Machine-learning estimates, not calculations

## monoclinic ZrO2 (P21/c, No. 14), chromium in an interstitial position complexed with a tantalum-on-zirconium substitution (Cr_{i}–Ta_{Zr})
ML-DFT-HSE06 results
remark: shallow levels aren't counted
(+1/0) level relative to the valence band maximum: 4.32 eV

## polar orthorhombic HfO2 (Pca21, No. 29), zirconium-on-hafnium substitution complexed with an arsenic-on-hafnium substitution (ZrHf–AsHf)
ML-DFT-HSE06 results
remark: shallow levels aren't counted
(-1/-3) level relative to the valence band maximum: 4.84 eV

## sphalerite-type CdTe, hydrogen in an interstitial position complexed with an oxygen-on-tellurium substitution (H_{i}–O_{Te})
estimated DFT-HSE06 results
association energy for (O_{Te}-H_{i})⁺¹ formed from O_{Te}⁰ + H_{i}⁺¹ (isolated defects minus complex): 0.86 eV

## rhombohedral perovskite LaAlO3, lithium in an interstitial position complexed with a rhenium-on-aluminum substitution (Li_{i}–Re_{Al})
surrogate DFT-HSE06 results
association energy for neutral pair from neutral constituents (isolated defects minus complex): 1.08 eV

## diamond-cubic Ge (Fd-3m), Au on Ge's site next to Zn on Ge's site
estimated DFT-HSE06 results
remark: shallow levels aren't counted
(-1/-2) level relative to the valence band maximum: 0.29 eV

## 2H-AlN, chlorine in an interstitial position complexed with a beryllium-on-aluminum substitution (Cl_{i}–Be_{Al})
ML-predicted DFT-HSE06 results
association energy for Fermi level at the valence band maximum (isolated defects minus complex): 1.27 eV

## tetragonal SnO (P4/nmm, No. 129), arsenic diffusing interstitially, triply positive
ML-estimated DFT-r2SCAN results
migration barrier: 1.15 eV

## Rh (Fm-3m), Re migration by the vacancy mechanism, fcc, on Rh's site, paired with a vacancy of Rh
ML-estimated DFT-r2SCAN results
migration barrier: 2.01 eV

## quartz (SiO2) (P3221, No. 154), tellurium-on-oxygen substitution complexed with an aluminum-on-silicon substitution (TeO–AlSi)
ML-DFT-HSE06 results
association energy for (Al_{Si}-Te_{O})⁰ formed from Al_{Si}⁻¹ + Te_{O}⁺¹ (isolated defects minus complex): 2.02 eV

## wurtzite GaN (P63mc), C on Ga's site next to Ti on Ga's site
surrogate DFT-HSE06 results
association energy for (C_{Ga}-Ti_{Ga})⁺² formed from C_{Ga}⁺¹ + Ti_{Ga}⁺¹ (isolated defects minus complex): 0 eV

## diamond cubic Si, silicon interstitial complexed with silver at a substitutional site (Si_{i}–Ag_{Si})
estimated DFT-HSE06 results
association energy for (Ag_{Si}-Si_{i})⁺¹ formed from Ag_{Si}⁰ + Si_{i}⁺¹ (isolated defects minus complex): 3.14 eV

## beta-Ga2O3 (C2/m), Mo on Ga's site next to interstitial Cl
ML-predicted DFT-HSE06 results
association energy for Fermi level at the host's own trapped hole's level (isolated defects minus complex): -1.68 eV

## bixbyite Y2O3 (Ia-3, No. 206), lutetium diffusing interstitially, triply positive
ML-DFT-HSE06 results
migration barrier: 1.9 eV

## hexagonal La2O3, beryllium-on-lanthanum substitution complexed with a silver-on-lanthanum substitution (BeLa–AgLa)
ML-predicted DFT-HSE06 results
remark: shallow levels aren't counted
(-1/-3) level relative to the valence band maximum: 1.51 eV

## TiN (Fm-3m), Pd migration by the vacancy mechanism, rock-salt, on N's site, paired with a vacancy of N
ML-DFT-r2SCAN results
migration barrier: 3.47 eV

## cubic GaP, sulfur-on-phosphorus substitution complexed with an aluminum-on-gallium substitution (SP–AlGa)
estimated DFT-HSE06 results
association energy for neutral pair from neutral constituents (isolated defects minus complex): 0.07 eV